Neural-network predictions (not simulated directly).

Formula	Symmetry	Method	Predicted E_gap [eV]
cubic Cu2Pd3Te4	#227	ML-DFT-HSE06	0.00
rhombohedral In3AsS6	#148	ML-DFT-HSE06	1.41
triclinic GaZr2TaO8	#2	ML-DFT-HSE06	4.97
monoclinic Ga3CrTe6	#12	ML-GW (G0W0 from r2SCAN)	0.90